However they are worded, all statements below give machine-learned estimates of the named method's results, not calculations or measurements. Some random noise has been added.

ML-estimated HSE06 hybrid DFT puts the stepwise interstitial binding energy for one Sc atom in an interstitial position trapped by the AlV cluster in diamond cubic Si (remark: all defects neutral) at about 2.5 eV.
Checked the ML-estimated HSE06 hybrid DFT sequential binding energy (energy with which the preformed neutral cluster holds one further neutral interstitial) for the complex formed when an interstitial vanadium atom joins a vacancy decorated with three Zn on adjacent substitutional sites in germanium and got 2.41 eV.
ML-estimated HSE06 hybrid DFT puts the E_bind (neutral defects, positive = bound) for a nearest-neighbor Al_Ge–P_Si pair in zinc-blende SiGe (F-43m, alloy in an ordered configuration) at 2.4 eV.
For reference, the ML-estimated HSE06 hybrid DFT binding energy (positive if they attract) (between neutral defects) for the Si vacancy paired with substitutional Pt on the Ge site in zinc blende SiGe (an ordered alloy) is 1.8 eV.
According to ML-estimated HSE06 hybrid DFT, the association energy (neutral pair from neutral constituents, > 0 is attractive) for the As–Be complex (As_Si–Be_Si) in zinc-blende Si0.5Ge0.5 (F-43m, ordered mixed crystal) equals 1.47 eV.
Modelling the (Cr_i–Ti_i) defect complex in diamond cubic Si with ML-estimated HSE06 hybrid DFT, one finds that the Eb (neutral defects, energy released on pairing) is 0.75 eV.
The ML-estimated HSE06 hybrid DFT number for the complex binding energy for neutral defects (energy cost of separating the pair) of interstitial Al complexed with Bi on a lattice site in germanium (Ge) is about 0.3 eV.
According to ML-estimated HSE06 hybrid DFT, the pair binding energy (neutral pair from neutral constituents, energy released on pairing) for the complex formed by Ge-site Fe and Si-site Re in zinc-blende Si0.5Ge0.5 (ordered arrangement of the alloy atoms) equals 1.7 eV.
In the ML-estimated HSE06 hybrid DFT description of an Al_Si-Ge_Si pair in silicon-I, the pair binding energy for neutral pair from neutral constituents (energy cost of separating the pair) is 0.08 eV.
Here the pair binding energy (> 0 is attractive) for neutral defects for C on Ge's site next to Zn on Ge's site in diamond-cubic Ge (Fd-3m) is given by ML-estimated HSE06 hybrid DFT as about 0.6 eV.
At the ML-estimated HSE06 hybrid DFT level, the E$_{bind}$ (neutral pair from neutral constituents, > 0 is attractive) for the B$_\text{i}$–Cl$_\text{i}$ center in diamond cubic Si is about 1.06 eV.
Property: pairing energy (energy cost of separating the pair) for neutral pair from neutral constituents; system: a molybdenum–iron defect pair (Mo_Si–Feᵢ) in diamond cubic silicon; ML-estimated HSE06 hybrid DFT value: 2.2 eV.
Note on H at an interstitial site bound to a complex of one vacancy and two Mg on adjoining lattice sites in diamond cubic Si (Fd-3m): trap binding energy (last interstitial only, all species neutral, positive if trapped) with ML-estimated HSE06 hybrid DFT is 2.2 eV.
The ML-estimated HSE06 hybrid DFT result for the interstitial detachment energy (cost of moving the added interstitial far from the cluster, all species neutral) of diamond-cubic germanium (Fd-3m) containing interstitial Co attached to a cluster of three Te substituted next to a vacancy is 2.0 eV.
